{"formula": "Zn5TeSe4", "sg": "I-4", "case": "(110) slab", "xc": "ML-r2SCAN meta-GGA", "ionization potential [eV]": 5.87}
{"formula": "magnesium hafnate (MgHfO3)", "sg": "Pbca", "case": "(021) slab", "xc": "ML-r2SCAN meta-GGA", "ionization potential [eV]": 6.61}
{"formula": "barium metaniobate (BaNb2O6)", "sg": "P2_1/c", "case": "(012) slab", "xc": "ML-r2SCAN meta-GGA", "ionization potential [eV]": 6.16}
{"formula": "Be3Al2N4", "sg": "C2/c", "case": "(11-2) slab", "xc": "ML-r2SCAN+rVV10", "ionization potential [eV]": 5.08}
{"formula": "SrZn4Te5", "sg": "I-4", "case": "(120) surface", "xc": "ML-r2SCAN meta-GGA", "ionization potential [eV]": 5.30}
{"formula": "CoCrO3", "sg": "C2/m", "case": "(11-1) slab", "xc": "ML-r2SCAN+U+rVV10", "ionization potential [eV]": 5.66}
{"formula": "BiGaCr2S6", "sg": "P2_1/m", "case": "(110) slab", "xc": "ML-r2SCAN+rVV10", "ionization potential [eV]": 5.52}
{"formula": "Ca5Ti4O13", "sg": "Cmc2_1", "case": "(100) slab", "xc": "ML-r2SCAN meta-GGA", "ionization potential [eV]": 4.79}